Estimates, from a fitted model

For each compound: ML-estimated elastic constant C12 [GPa]; ML-estimated highest Raman-active frequency [wavenumbers]; ML-estimated enthalpy of formation [eV/atom]
RbAg2I3 = 9.0 140 -0.78
Zr0.7Sc0.3 = 60 200 -0.08
HLiSO4 = 20.6 2200 -1.72
Mo3Pb5.5Te1.5 = 37.2 210 0.01
Mo3Sb6.28Te0.72 = 75 270 -0.14
Tm0.9Co0.03Fe5.97Sn6 = 53 280 -0.14
GdMo5 = 121 290 0.02
BaGe4 = 38.6 210 -0.35
Cs6MgO4 = 13.9 450 -1.54
Ag0.99Hg0.01 (Fm-3m, #225) = 91 170 0.00
TlYSe2 = 22.1 180 -1.53
TlO8 (P6222, #180) = 16.0 1300 0.04
SrTb3V3SiO15 = 62 980 -3.20
Nb5.18Fe7.82 = 127 340 -0.12
Fe0.782Cu0.138O = 120 620 -1.49
Ho2Ni2O7 = 130 680 -2.29